Estimates, from a fitted model

Columns: ML-estimated Debye temperature [K]; ML-estimated total thermal conductivity [W m⁻¹ K⁻¹]; ML-estimated melting point T_m [kelvin]; ML-estimated bulk modulus [GPa]
CeGaIr | 197 2.4 1600 114
SrCu2As1.8Sb0.2 | 238 13 1300 64
Ba2Y(NaO2)4 | 360 1.4 1400 64
niobium tantalum platinum phosphide (Nb4Ta4PtP) | 314 11 2400 237
ZnB2Ni | 582 36 1300 180
Lu1.2Gd1.8TaO7 | 413 1.1 2400 149
lithium cesium iodide (Li0.25Cs0.75I) | 123 0.57 800 12.9
Ba-Sr-Pb compound Ba0.7Sr0.3Pb3 | 129 11 990 34.3
La-Al-Cu compound LaAl2Cu [Cmcm, #63] | 356 22 1400 75
Nb-Hf compound Nb0.95Hf0.05 | 262 31 2500 171
Al-Au-Dy-Fe compound Al1.01Au0.495Dy0.0495Fe0.4455 | 342 9 1400 144
thulium nickel arsenide (TmNiAs2) | 275 11 1500 103
Mo0.2439P0.5691Zr0.034Ge2 [P6/mmm] | 396 7.4 1100 97
ReSi3Sn4 | 272 12 990 82
Ta5Ti2Al | 274 13 2100 166
erbium samarium copper oxide (Er0.02Sm1.98CuO4) | 391 4.5 2000 142